A fitted model's guesses for real and hypothetical materials (not first-principles results).

We ran ML-DFT (r2SCAN) on KMgN3O6 (No. 146) (remark: without LO-TO splitting) and found that its highest zone-center phonon frequency is 1393 cm⁻¹.
When Sr4NaGeSe4 (No. 81) is calculated with ML-r2SCAN+rVV10 (remark: without LO-TO splitting), the highest zone-center phonon frequency is 207 cm⁻¹.